Estimated by a model fitted to DFT

Q: What does ML-r²SCAN+rVV10 give for a P-6m2 tungsten mononitride (0001)/I4/mcm copper dialuminide (101) stack?
A: The work of separation is 4.48 J/m².

Q: What does ML-r²SCAN+rVV10 give for an I4/mcm rubidium azide (001)/Fm-3m barium fluoride (110) stack?
A: The work of separation is 0.47 J/m².

Q: What does ML-r²SCAN+rVV10 give for a R-3m HgIn(10-14)/Fm-3m cobalt(II) oxide (100) stack (remark: this method failed a lab check: work of separation)?
A: The work of separation is 0.77 J/m².

Task: estimate the ML-r²SCAN+rVV10 result for P4/mmm FePt(101) on Pm-3m HoRh(111).
Answer: work of separation 3.37 J/m²

Q: What does ML-r²SCAN+rVV10 give for P6/mmm YSi2(10-11) on P6/mmm HfB2(10-11)?
A: The work of separation is 2.38 J/m².

Q: What does ML-r²SCAN+rVV10 give for an I-42d copper gallium diselenide (110)/R-3m RbSmSe2(10-11) stack?
A: The work of separation is 0.36 J/m².

Q: What does ML-r²SCAN+rVV10 give for a P6222 niobium digermanide (10-11)/Pm-3m ruthenium aluminide (111) stack?
A: The work of separation is 4.7 J/m².

Q: What does ML-r²SCAN+rVV10 give for I4/mcm SrS2(001) on Pm-3m BaSnO3(100)?
A: The work of separation is 0.94 J/m².

Q: What does ML-r²SCAN+rVV10 give for a P63/mmc tantalum disulfide (0001)/R-3 magnesium titanate (0001) stack (remark: this method failed a lab check: work of separation)?
A: The work of separation is 0.55 J/m².

Task: estimate the ML-r²SCAN+rVV10 result for a Pm-3m SrMg(111)/P4/mmm CoPt(100) stack.
Answer: work of separation 3.56 J/m²

Task: estimate the ML-r²SCAN+rVV10 result for a Fm-3m lead(100)/Fm-3m sodium oxide (111) stack (remark: this method failed a lab check: work of separation).
Answer: work of separation 0.43 J/m²

Q: What does ML-r²SCAN+rVV10 give for a P63/mmc zirconium(10-10)/I-42d silver gallium telluride (101) stack (remark: this method failed a lab check: work of separation)?
A: The work of separation is 2.53 J/m².

Q: What does ML-r²SCAN+rVV10 give for P6/mmm ThIr5(10-10) on F-43m AlAs(110) (remark: this method failed a lab check: work of separation)?
A: The work of separation is 2.68 J/m².

Task: estimate the ML-r²SCAN+rVV10 result for a Pnnm osmium diantimonide (010)/Fd-3m germanium(110) stack.
Answer: work of separation 1.94 J/m²

Task: estimate the ML-r²SCAN+rVV10 result for a Pm-3m praseodymium hexaboride (111)/Fm-3m sodium bromide (100) stack (remark: this method failed a lab check: work of separation).
Answer: work of separation 0.34 J/m²

Task: estimate the ML-r²SCAN+rVV10 result for a P63/mmc nickel antimonide (10-10)/R-3m RbErO2(10-14) stack (remark: this method failed a lab check: work of separation).
Answer: work of separation 0.55 J/m²

Q: What does ML-r²SCAN+rVV10 give for C2/m HgCdO2(11-1) on P213 RuGe(100)?
A: The work of separation is 1.52 J/m².

Q: What does ML-r²SCAN+rVV10 give for a P63/mmc dysprosium(10-10)/Cmcm titanium disilicide (010) stack?
A: The work of separation is 3.39 J/m².

Task: estimate the ML-r²SCAN+rVV10 result for P63/mmc NiAs(10-10) on Pbcm CaNb2O4(010) (remark: this method failed a lab check: work of separation).
Answer: work of separation 1.43 J/m²

Task: estimate the ML-r²SCAN+rVV10 result for an I4/mmm Sm2O2Te(103)/F-43m LiAlSi(110) stack.
Answer: work of separation 1.05 J/m²

Task: estimate the ML-r²SCAN+rVV10 result for a R-3m Ba2NF(0001)/I4/mcm thallium indium diselenide (100) stack.
Answer: work of separation 0.52 J/m²

Task: estimate the ML-r²SCAN+rVV10 result for an I4/mmm zirconium dihydride (101)/Fm-3m rubidium iodide (100) stack (remark: this method failed a lab check: work of separation).
Answer: work of separation 0.28 J/m²

Task: estimate the ML-r²SCAN+rVV10 result for a Fm-3m rhodium(100)/I41/amd tin(101) stack.
Answer: work of separation 3.8 J/m²

Q: What does ML-r²SCAN+rVV10 give for CoAl(110) on LaScO3(100) (orthorhombic perovskite structure) (remark: this method failed a lab check: a work of adhesion's change between two substrates)?
A: The work of separation is 1.45 J/m².

Task: estimate the ML-r²SCAN+rVV10 result for Im-3m V(100) on Fd-3m Si(100) (remark: this method failed a lab check: work of separation).
Answer: work of separation 4.07 J/m²

Q: What does ML-r²SCAN+rVV10 give for a Pm-3m tetrairon nitride (111)/P-3m1 titanium disulfide (0001) stack (remark: this method failed a lab check: work of separation)?
A: The work of separation is 2.28 J/m².

Task: estimate the ML-r²SCAN+rVV10 result for lead(111) on top of lithium tantalate (10−10) (remark: this method failed a lab check: a work of adhesion's change between two substrates).
Answer: work of separation 0.51 J/m²

Task: estimate the ML-r²SCAN+rVV10 result for a P6/mmm yttrium disilicide (10-11)/Pm-3m strontium zirconate (100) stack (remark: this method failed a lab check: work of separation).
Answer: work of separation 0.96 J/m²

Q: What does ML-r²SCAN+rVV10 give for bismuth(0001) on top of PtCoO2(01−12) (remark: this method has passed no lab check, and failed one on pairs that react)?
A: The work of separation is 0.88 J/m².

Q: What does ML-r²SCAN+rVV10 give for a P21/m hafnium triselenide (001)/F-43m aluminum phosphide (100) stack?
A: The work of separation is 0.38 J/m².

Q: What does ML-r²SCAN+rVV10 give for P63/mmc MnAs(10-10) on F-43m GaAs(100) (remark: this method failed a lab check: work of separation)?
A: The work of separation is 1.51 J/m².

Q: What does ML-r²SCAN+rVV10 give for a R-3m RbLaSe2(10-14)/F-43m gallium phosphide (110) stack?
A: The work of separation is 0.39 J/m².